These calculated values have been blurred a little, so none is exact

{"formula": "cubic diindium trioxide", "case": "Si atom occupying an In lattice site next to a Si atom occupying an In lattice site", "xc": "approximate DFT-HSE06", "binding energy for Si(In)[1+] + Si(In)[1+] → (Si(In)–Si(In))[2+] (positive = bound) [eV]": 0.19}
{"formula": "ordered Hf0.5Zr0.5O2", "sg": "Pc, no. 7", "case": "Ta atom occupying a Hf lattice site next to a missing Zr atom, alloy with ordered site occupancy", "xc": "approximate DFT-HSE06", "remark": "the host may rearrange around Ta_Hf–v_Zr(0); Ta_Hf–v_Zr can rearrange into a lower defect; v_Zr(0) can rearrange into a lower defect; the host may rearrange around v_Zr(0); v_Zr can rearrange into a lower defect", "binding energy for neutral pair from neutral constituents (positive = bound) [eV]": 3.63}
{"formula": "zinc-blende carborundum", "case": "B atom occupying a Si lattice site next to a missing C atom", "xc": "approximate DFT-HSE06", "binding energy for Fermi energy at mid-gap (positive = bound) [eV]": 2.07}
{"formula": "α-quartz silicon(IV) oxide", "sg": "P3_221, no. 154", "case": "Mg atom occupying a Si lattice site next to a missing O atom", "xc": "approximate DFT-HSE06", "remark": "the host may rearrange around Mg_Si(0)", "binding energy for neutral pair from neutral constituents (positive = bound) [eV]": 5.74}
{"formula": "zinc-blende cadmium(II) telluride", "sg": "F-43m, no. 216", "case": "Ag atom occupying a Cd lattice site next to a Cl atom occupying a Te lattice site", "xc": "approximate DFT-HSE06", "binding energy for Fermi energy at mid-gap (positive = bound) [eV]": 0.61}
{"formula": "ZB indium monophosphide", "case": "Cd atom occupying an In lattice site next to a Se atom occupying a P lattice site", "xc": "approximate DFT-HSE06", "binding energy for Fermi energy at the valence band edge (positive = bound) [eV]": 0.69}
{"formula": "diamond-cubic germanium", "sg": "Fd-3m, no. 227", "case": "Al on a lattice site next to B on a lattice site", "xc": "approximate DFT-HSE06", "binding energy for Al(Ge)[1−] + B(Ge)[1−] → (Al(Ge)–B(Ge))[2−] (positive = bound) [eV]": -0.21}
{"formula": "monoclinic HfO2", "sg": "P21/c", "case": "C on O's site next to Si on Hf's site", "xc": "approximate DFT-HSE06", "binding energy for neutral pair from neutral constituents (positive = bound) [eV]": 2.1}
{"formula": "InGaZnO4 (indium gallium zinc oxide)", "sg": "P2/m, no. 10", "case": "Li atom occupying a Zn lattice site next to a missing Ga atom, alloy with ordered site occupancy", "xc": "approximate DFT-HSE06", "remark": "Li_Zn–v_Ga(0) can rearrange into a lower defect; Li_Zn–v_Ga can rearrange into a lower defect; the host may rearrange around v_Ga(0); v_Ga can rearrange into a lower defect", "binding energy for Li(Zn)[0] + v(Ga)[0] → (Li(Zn)–v(Ga))[0] (positive = bound) [eV]": 1.77}
{"formula": "cubic diamond (carbon)", "case": "Si on a lattice site next to a lattice vacancy", "xc": "approximate DFT-HSE06", "binding energy for Si(C)[0] + v(C)[1−] → (Si(C)–v(C))[1−] (positive = bound) [eV]": 5.62}
{"formula": "wurtzite gallium mononitride", "case": "Be atom occupying a Ga lattice site next to F in an interstitial position", "xc": "approximate DFT-HSE06", "remark": "Be_Ga–F_i can rearrange into a lower defect; F_i can rearrange into a lower defect", "binding energy for Be(Ga)[1−] + F(i)[1−] → (Be(Ga)–F(i))[2−] (positive = bound) [eV]": -0.81}
{"formula": "alpha-Al2O3", "sg": "R-3c", "case": "Cl on O's site next to Si on Al's site", "xc": "approximate DFT-HSE06", "remark": "Cl_O–Si_Al(-2) has rearranged away from the named sites; the host may rearrange around Cl_O–Si_Al(-2); the host may rearrange around Cl_O(-1)", "binding energy for Cl(O)[1−] + Si(Al)[1−] → (Cl(O)–Si(Al))[2−] (positive = bound) [eV]": 1.94}
{"formula": "monoclinic zirconium(IV) oxide", "case": "N atom occupying an O lattice site next to F in an interstitial position", "xc": "approximate DFT-HSE06", "remark": "N_O–F_i(+3) can rearrange into a lower defect; the host may rearrange around N_O–F_i(+3); N_O–F_i can rearrange into a lower defect; F_i can rearrange into a lower defect", "binding energy for N(O)[4+] + F(i)[1−] → (N(O)–F(i))[3+] (positive = bound) [eV]": 2.03}
{"formula": "c-elemental silicon", "case": "Au on a lattice site next to Sn on a lattice site", "xc": "approximate DFT-HSE06", "binding energy for Fermi energy at the conduction band edge (positive = bound) [eV]": 0.4}
{"formula": "β-Si3N4", "sg": "P63/m", "case": "Mg on Si's site next to Mg on Si's site", "xc": "approximate DFT-HSE06", "remark": "the host may rearrange around Mg_Si–Mg_Si(-1)", "binding energy for Mg(Si)[1−] + Mg(Si)[0] → (Mg(Si)–Mg(Si))[1−] (positive = bound) [eV]": 1.59}
{"formula": "zinc-blende gallium monoarsenide", "case": "C atom occupying an As lattice site next to a Si atom occupying a Ga lattice site", "xc": "approximate DFT-HSE06", "binding energy for C(As)[1−] + Si(Ga)[1+] → (C(As)–Si(Ga))[0] (positive = bound) [eV]": 0.59}
{"formula": "molybdenite (moly disulfide)", "sg": "P6_3/mmc, no. 194", "case": "Ti atom occupying a Mo lattice site next to a missing Mo atom", "xc": "approximate DFT-HSE06", "remark": "Ti_Mo–v_Mo(-3) may not be converged", "binding energy for Ti(Mo)[2−] + v(Mo)[1−] → (Ti(Mo)–v(Mo))[3−] (positive = bound) [eV]": -0.34}
{"formula": "zircon (ZrSiO4)", "case": "La atom occupying a Zr lattice site next to an Y atom occupying a Zr lattice site", "xc": "approximate DFT-HSE06", "remark": "a lower state of La_Zr–Y_Zr(+1) may be missing", "binding energy for Fermi energy at the valence band edge (positive = bound) [eV]": 0.26}
{"formula": "wurtzite aluminium nitride", "sg": "P6_3mc, no. 186", "case": "O atom occupying a N lattice site next to a Ti atom occupying an Al lattice site", "xc": "approximate DFT-HSE06", "binding energy for Fermi energy at the valence band edge (positive = bound) [eV]": -0.69}
{"formula": "tungstenite (tungsten(IV) sulfide)", "sg": "P6_3/mmc, no. 194", "case": "Cl atom occupying a S lattice site next to a Mo atom occupying a W lattice site", "xc": "approximate DFT-HSE06", "binding energy for Cl(S)[0] + Mo(W)[0] → (Cl(S)–Mo(W))[0] (positive = bound) [eV]": 0.33}
{"formula": "cubic scandium sesquioxide", "sg": "Ia-3, no. 206", "case": "Zr atom occupying a Sc lattice site next to a missing O atom", "xc": "approximate DFT-HSE06", "binding energy for Zr(Sc)[1+] + v(O)[2+] → (Zr(Sc)–v(O))[3+] (positive = bound) [eV]": -0.75}
{"formula": "cubic zinc monoselenide", "case": "missing Se atom next to a missing Zn atom", "xc": "approximate DFT-HSE06", "binding energy for v(Se)[2+] + v(Zn)[2−] → (v(Se)–v(Zn))[0] (positive = bound) [eV]": 1.95}
{"formula": "zinc-blende ZnS", "case": "missing S atom next to H in an interstitial position", "xc": "approximate DFT-HSE06", "binding energy for Fermi energy at the conduction band edge (positive = bound) [eV]": 0.74}
{"formula": "monoclinic gallium sesquioxide", "case": "S atom occupying an O lattice site next to a missing Ga atom", "xc": "approximate DFT-HSE06", "remark": "S_O–v_Ga can rearrange into a lower defect; v_Ga can rearrange into a lower defect", "binding energy for S(O)[0] + v(Ga)[0] → (S(O)–v(Ga))[0] (positive = bound) [eV]": 4.32}